Surrogate-model predictions

alpha-Al2O3 (R-3c), Fe atom occupying an Al site next to an extra, interstitial Cl atom; estimated HSE06 (remark: shallow levels aren't counted); +2/+1 ionization level above the VBM 0.7 eV
hexagonal BN, Ag_B substitution paired with Re replacing a B atom; ML-predicted HSE06; pair binding energy at total charge -1 2.48 eV
wurtzite GaN, C on N's site next to interstitial N; ML-estimated HSE06 (remark: shallow levels aren't counted); ε(+2/0) above the valence band maximum 1.38 eV
o-HfO2 (Pca21), La replacing a Hf atom next to S substituting for O; surrogate HSE06; complex binding energy, La_Hf(-1) + S_O(+2) → La_Hf–S_O(+1) 0.81 eV
zinc-blende GaAs (F-43m), Cu_Ga-Ge_Ga complex; estimated HSE06; binding energy (positive if they attract) (between neutral defects) 1.52 eV
wurtzite AlN, Cd_Al-Ga_Al complex; ML-HSE06 (remark: shallow levels aren't counted); position of the 0/-1 level above the VBM 0.96 eV
4H-SiC, 1NN complex of an interstitial Fe atom with the Ti_C substitutional defect; ML-predicted HSE06; complex binding energy for total charge 0 0.67 eV
rutile GeO2, 1NN complex of Ni at a site normally held by Ge with a single Li interstitial; ML-HSE06 (remark: shallow levels aren't counted); transition level below conduction band (+1/0) 2.95 eV
La2O3 (P-3m1), migration of interstitial Zr, hexagonal, charge +2; estimated r2SCAN; activation energy for migration 1.68 eV
α-quartz SiO2, S substituting for O adjacent to a single P atom replacing Si; ML-predicted HSE06 (remark: shallow levels aren't counted); ε(+1/-1) referenced to the valence band edge 5.55 eV
anatase TiO2, nearest-neighbor pair of an iron atom at an interstitial site and indium replacing a titanium atom; surrogate HSE06; complex binding energy with E_F at the conduction band's bottom 0.17 eV
baddeleyite (ZrO$_{2}$), complex of Ag at the Zr position and interstitial vanadium; ML-HSE06 (remark: shallow levels aren't counted); E$_{CBM}$ - E(3+/2+) 5.05 eV
tetragonal SrTiO3, Fe on Sr's site next to La on Ti's site; ML-HSE06; binding energy (attraction positive) for Fe_Sr(+1) + La_Ti(+1) → Fe_Sr–La_Ti(+2) 0.58 eV
β-Ga2O3, H at an interstitial site next to B occupying one Ga site; ML-estimated HSE06; binding energy (positive if they attract) (B_Ga(0) + H_i(+1) → B_Ga–H_i(+1)) 0.57 eV
diamond cubic Si, nearest-neighbor pair of interstitial iron and palladium at a silicon site; ML-predicted HSE06 (remark: shallow levels aren't counted); thermodynamic charge transition level (+1/0) from the valence band 0.46 eV